Surrogate-model predictions

## cubic Laves phase LuIr2(100) on top of Cu3Au-type NbIr3(100)
ML-estimated r²SCAN+rVV10 results
work of separation: 5.4 J/m²

## I41/amd TiO2(112) on I4/mmm Na2HgO2(001)
ML-estimated r²SCAN+rVV10 results
work of separation: 0.4 J/m²

## Im-3m Ta(110) on Pnnm FeSe2(101)
ML-estimated r²SCAN+rVV10 results
remark: this method failed a lab check: work of separation
work of separation: 3.2 J/m²

## α-Co2Si(101) on top of rhombohedral LiPb(10-11)
ML-estimated r²SCAN+rVV10 results
work of separation: 2.3 J/m²

## B1 holmium monosulfide (100) on top of anti-K2NiF4-type Ca4P2O(001)
ML-estimated r²SCAN+rVV10 results
remark: this method failed a lab check: work of separation
work of separation: 0.9 J/m²

## A15 trichromium silicide (110) on top of tetragonal NaMgAs(001)
ML-estimated r²SCAN+rVV10 results
remark: this method failed a lab check: work of separation
work of separation: 1.3 J/m²

## Pmmn Cu3Ge(001) on Pna21 LiB3O5(210)
ML-estimated r²SCAN+rVV10 results
remark: this method failed a lab check: work of separation
work of separation: 0.5 J/m²

## cubic lutetium titanate (110) on top of tetragonal Ga2AsP(100) [zincblende (110)]
ML-estimated r²SCAN+rVV10 results
work of separation: 0.5 J/m²